Values estimated by a neural network (not calculations)

At the ML-DFT (r2SCAN) level, the interchange of one Sr atom and one Mg atom in tetragonal Sn2AlMgSr (space group I-4m2) (charge: 0) shows a formation energy of a pair of neighbouring anti-site defects of 1.4 eV.
According to ML-DFT (r2SCAN), MgVSi (space group Pnma) has an estimated E_gap of 0.0 eV.
According to ML-r2SCAN+rVV10, Ba3P2 (space group P-3m1) has an average electron effective mass of 0.5 m_e.
At the ML-hybrid DFT (HSE06) level, the point defect H_{i} in rhombohedral In4CdP4Se (space group R3m) (remark: further charges may be stable) shows a donor level (+/0) above E_v of 1.3 eV.
According to ML-r2SCAN+rVV10, Pm-3m TmIn3(110) on P63/mmc BaAgSb(0001) (remark: this method failed a lab check) has a separation work of 0.9 J m-2.
At the ML-DFT (r2SCAN) level, orthorhombic PaNaLiS3 (space group Cmcm) shows an average electron effective mass of 8 m_e.
According to ML-r2SCAN+rVV10 with HSE06 band edges, the point defect N_{Se} in cubic Sc2GeSe4 (space group Fd-3m) (remark: further charges may be stable) has an acceptor level (0/−) above E_v of 0.0 eV.
At the ML-DFT (r2SCAN) level, the neutral point defect Va_{N} in monoclinic MoTiN2 (space group P21/m) (nitrogen chemical potential at its upper limit) shows a formation energy E_f of 1.8 eV.
According to ML-DFT (r2SCAN), a (0001)-oriented surface of trigonal In3Ag8Y (space group P3m1) has a surface energy per unit area of 0.9 J m-2.
According to ML-DFT (r2SCAN), tetragonal Al5Cu3Y2 (space group P4mm) has an intrinsic resistivity at 300 K of 14 uOhm cm.
At the ML model of the study of adsorption in HSE06+D4 (starting from r2SCAN's structures) level, a (110)-oriented surface of orthorhombic ZnCu6Ge (space group Pmm2) shows an adsorption energy E_ads of CO calculated using HSE06 with the D4 dispersion correction of -0.9 eV.
According to ML-DFT (r2SCAN), TiSiSb2Rh2O10 (space group Pnma) has a m_h of 2.9 m_e.
According to ML-r2SCAN+rVV10, triclinic MgHgO2 (space group P-1) has an estimated E_gap of 2.2 eV.
According to ML-r2SCAN+rVV10, bilayer Ca(OH)2(H2O) (remark: this method failed a lab check) has an interfacial work of separation of 0.58 J m-2.
At the ML-HSE06 + spin-orbit coupling level, the GaN–Mg0.125Cd0.125Zn0.75O heterointerface, coherently strained to (0001)-oriented GaN (remark: this method failed a lab check) shows a conduction band lineup (Mg0.125Cd0.125Zn0.75O measured from GaN) of -0.5 eV.
At the ML-r2SCAN+U and HSE06 level, tetragonal NbCoRa2O6 (space group I4/mmm) shows a static dielectric constant κ of 50.
At the ML-r2SCAN+rVV10 level, Na3(OH)Te (space group R3m) shows a m_h of 1.6 m_e.
At the ML-r2SCAN+rVV10 with HSE06 band edges level, monolayer PtS2 on Ir(111) (remark: this method failed a lab check) shows a barrier height Φ_Bn of 1.3 eV.
According to ML-DFT (r2SCAN), a (11-22)-oriented surface of hexagonal OsW3Zr2 (space group P63/mmc) has a work function φ of 4.1 eV.
At the ML-r2SCAN+rVV10 level, orthorhombic CdSeO3 (space group Pnma) (T/K = 300) shows an isotopically pure lattice thermal conductivity of 4 W/(m K).
At the ML-r2SCAN+U on a learned potential's paths level, migration of the magnesium vacancy in tetragonal Pd3CoMg2O10 (space group P-42m) (ion charge: 2, path: the easiest) shows a migration barrier of 1.7 eV.
According to ML-r2SCAN with HSE06's shift, amorphous GeScSiBOxNy (Ge:Sc:Si:B = 34:30:26:10, O:N = 56:44) (remark: a learned potential made the glass; this method failed a lab check) has an estimated E_g (Tauc) of 4.1 eV.
According to ML-r2SCAN+rVV10 with HSE06 band edges, the Co2B (101) [I4/mcm]/Zn2SnO4 (001) [Imma] [spinel (100)] contact (remark: this method failed a lab check) has a barrier height Φ_Bn of 0.3 eV.
At the ML-r2SCAN+rVV10 level, Au2O3 (010) [Fdd2] on top of MgF2 (100) [P42/mnm], coincidence cell 2 (remark: this method failed a lab check) shows a separation work of 0.9 J m-2.
According to ML-DFT (r2SCAN), tetragonal YSr2NaF8 (space group I-4m2) has a m_h of 7 m_e.
At the ML-DFT (r2SCAN) level, AlGaSb2 (110) covered by RhGa shows an interface energy of 0.5 J m-2.
At the ML-BEEF-vdW, on RPBE's structures level, the (301) surface of V2MoB2 (space group P4/mbm) shows an energy of adsorption E_ad of hydrogen at the BEEF-vdW level of -0.9 eV.
According to ML-DFT (r2SCAN), amorphous SiAlTaOxNy (Si:Al:Ta = 41:33:26, O:N = 79:21) (remark: a learned potential made the glass) has an estimated E_g including tail states of 2.8 eV.
According to ML-DFT (r2SCAN), tetragonal OsFeGa (space group P4122) has a modulus of rigidity of 90 GPa.
According to ML-r2SCAN+rVV10, ScAlN2 (110) [Pmc21] [wurtzite (10-10)] on top of Rb2PtS2 (011) [Immm], coincidence cell 2 (remark: this method failed a lab check) has a separation work of 0.7 J m-2.
At the ML-DFT (r2SCAN) level, Ta5Si3 on AlN(10-10) shows an interface energy of 2.7 J m-2.
According to ML-RPBE, a (0001)-oriented surface of rhombohedral Nb2Sc5C3 (space group R-3m) has an E_ad of H using RPBE of -1.1 eV.